Estimates from a network trained on simulations for known or invented materials (not first-principles results).

When the Ag_Mg + Mg_Ag antisite pair in Ag2MgGeS4 (#111) (charge: 0) is calculated with ML-r2SCAN, the energy to exchange two nearby atoms is 0.17 eV.
We ran ML-r2SCAN+rVV10 on Br and O on each other's sites in C3H5BrO2SZn (P212121) (charge: 0) and found that its energy to exchange two nearby atoms is 2.65 eV.
When the Ta_Sc + Sc_Ta antisite pair in Sc7Ta8N16 (#166) (charge: 0) is calculated with ML-r2SCAN, the energy to exchange two nearby atoms is -0.13 eV.
We ran ML-r2SCAN on the Dy–Si antisite pair in DyFe₂Si₂ (I4/mmm) (charge: 0) and found that its energy to exchange two nearby atoms is 5.18 eV.